compound	functional	remark	result
AlAs0.0625P0.9375/GaAs0.625P0.375 on GaAs(001)	ML-HSE06 + SOC	this method failed a lab check	conduction band offset of the second layer with respect to the first layer 0.52 eV
KF(100) grown on MgAl2O4(110), fit 2	ML-r²SCAN+rVV10 with HSE06 band edges	-	valence band offset of the film with respect to the substrate -1.94 eV